Formula  Symmetry  System  Method  Remark  Result
B2Na2O10TeY2  P2_1/c, no. 14  -  ML-r2SCAN  -  mean electron effective mass 0.76 m_e
AgIn3Te5  R3, no. 146  In_Ag  ML-r²SCAN+rVV10 with HSE06 band edges  further charges may be stable  transition level above valence band (+1/0) 1.08 eV
C2Cr3Os  P-6m2, no. 187  (11-21) face  ML-r2SCAN  -  work function 4.43 eV
Ga2S2Th3  P-1, no. 2  -  ML-r2SCAN  -  plasma frequency 2.56 eV
interface of gallium with InAs0.25P0.75 on GaAs(001)  -  -  ML-HSE06 + SOC  this method failed a lab check  hole barrier from the first layer into the second 0.18 eV
a-Al0.5Zr0.5O1.5N0.17 gate dielectric on gallium nitride  -  -  ML-r²SCAN with hybrid band edges  a learned potential made the glass; this method failed a lab check  electron barrier 1.63 eV
Mg10Mn3O16  Pmmm, no. 47  -  ML-HSE06  -  predicted band gap 3.64 eV
Bi2CdS4  Fd-3m  -  ML-HSE06  -  predicted band gap 1.68 eV
MnO8Sn3  Immm, no. 71  (010) face  ML-r2SCAN  -  ionization energy 7.51 eV
amorphous As78La22 oxynitride with 26% N  -  -  ML-r2SCAN  a learned potential made the glass  formation energy -1.83 eV/atom
MgIn12Ga7  R-3  -  ML-r2SCAN  -  plasma frequency 5.29 eV
AlAs0.3125Sb0.6875/Al0.6875Ga0.3125As0.4375Sb0.5625 on InP(001)  -  -  ML-HSE06 + SOC  this method failed a lab check  hole barrier from the first layer into the second 0.01 eV
CaFHfIrSb  I4mm, no. 107  -  ML-r2SCAN  -  plasma frequency 3.17 eV
cubic AuZn(110) on a tetragonal silver gallium selenide (101) substrate  -  -  ML-r²SCAN+rVV10 with HSE06 band edges  this method failed a lab check  electron barrier 0.43 eV
Cu2La2Ni15  R-3m, no. 166  -  ML-r2SCAN  -  bulk modulus 158 GPa
MnN3Ti2  C2/m, no. 12  (131) face  ML-r2SCAN  -  work function 3.21 eV
O13S5Tm2  P-1, no. 2  -  ML-r²SCAN+rVV10  -  bulk modulus 42.0 GPa
platinum  Fm-3m, no. 225  isolated Ti solute atom  ML-r2SCAN  -  heat of solution from its element -4.15 eV
interface of β-Al0.25In0.25Ga1.5O3 with β-Al1.25In0.5Ga0.25O3 on β-Al0.5Ga1.5O3(001)  -  -  an ML model of a dielectric-dependent hybrid + SOC  this method failed a lab check  hole barrier from the first layer into the second 0.10 eV
Al0.3125Ga0.6875As0.75Sb0.25/Al0.5625Ga0.4375As0.4375Sb0.5625 on In0.125Al0.875As(001)  -  -  ML-HSE06 + SOC  this method failed a lab check  hole barrier from the first layer into the second -0.24 eV
amorphous Si60Sc31Ta9 oxide  -  -  ML-r2SCAN  a learned potential made the glass  formation energy -3.12 eV/atom
Ag3NdS3  Cmcm, no. 63  -  ML-r²SCAN+rVV10  4f levels left out  predicted band gap 1.22 eV
O8PmS2Tl  C2/c, no. 15  V_O^0, under oxygen-rich conditions  ML-r2SCAN  -  formation energy 2.86 eV
SbV3Y4  Pmm2, no. 25  -  ML-r2SCAN  -  shear modulus 31.7 GPa